Predictions of a model fitted to DFT for known or invented materials

formula & symmetry & case & method & formation enthalpy [eV] \\
\hline
Sn$_{2}$InCuRh$_{2}$Ta$_{3}$ & No. 44 & neutral vacancy on the Cu sublattice, in the copper-rich limit & ML-DFT (r2SCAN) & 2.29 \\